Estimates, from a fitted model

# ML-estimated characteristic Debye temperature [K]; ML-estimated mean atomic volume [Å³]; ML-estimated bulk modulus [GPa]; ML-estimated tensile modulus [GPa]
V$_{4}$Ge$_{2}$Te$_{8}$ = 210, 24, 52, 70
intermetallic Y$_{0.1}$Sc$_{0.9}$ = 330, 26, 55, 76
intermetallic KGd$_{9}$Ni$_{2}$ = 160, 31, 34, 44
Al(SO$_{4}$)(OH) = 610, 9.8, 59, 120
intermetallic AgTbIn = 240, 23, 77, 100
Be3As2 (I41/acd) = 520, 14.4, 90, 140
strontium beryllium antimonide Sr$_{2}$BeSb$_{2}$ = 240, 30, 42, 60
intermetallic HoNbTa = 170, 22, 100, 80
Nd$_{3}$Ca$_{2}$Cu$_{2}$V$_{2}$O$_{12}$ = 440, 12.4, 130, 170
Eu$_{3}$Si$_{2}$Ag$_{2}$Se$_{8}$ = 190, 26, 42, 49
titanium niobium tantalum carbide TiNbTaC$_{3}$ = 720, 10.8, 290, 515
HfBiPt2 = 170, 18.9, 170, 120
SbPI2F10 = 150, 19.6, 10, 15
cobalt tungsten nitride Co$_{6}$W$_{6}$N = 390, 12.4, 350, 360
SrGe2Bi2 = 180, 29, 46, 57
ordered Ga$_{0.6}$In$_{0.4}$ (P6$_{3}$/mmc) = 170, 22, 49, 36
Pr0.98Sb0.81Te1.16Se0.05 = 220, 30, 61, 80
intermetallic Ca$_{0.26}$La$_{0.74}$Sn$_{5}$ = 200, 27, 52, 58
CeAu0.44Fe0.56As = 240, 21, 80, 110
intermetallic HfZn$_{1.9}$Ca$_{0.1}$ = 290, 17.1, 110, 160
bismuth zinc gallium oxide Bi$_{2}$ZnGaO$_{6}$ = 300, 13.8, 90, 100
Mg2PtH6 = 400, 8.9, 58, 90
lutetium scandium iron carbide Lu$_{0.83}$Sc$_{0.17}$FeC = 360, 13.5, 160, 190
potassium sodium iron arsenide K$_{0.18}$Na$_{0.72}$FeAs = 270, 19.2, 49, 71
SrMo(BiO3)2 = 290, 14.9, 76, 100
Ni$_{4}$Sb$_{7.7}$Sn$_{4.3}$ = 240, 23, 76, 100
AuCuNiPdMg (Fm-3m) = 270, 14.2, 140, 130
intermetallic Nb$_{8}$Re$_{2}$Mo$_{4}$ = 350, 16.7, 230, 230
V0.6Ta2Ge3.4 = 380, 16.0, 170, 260
EuGeP = 270, 24, 53, 90
F$_{2}$ = 160, 15.2, 4.0, 9
intermetallic La$_{5}$Sm$_{3}$Ga$_{2}$ (I2$_{1}$3) = 170, 32, 40, 50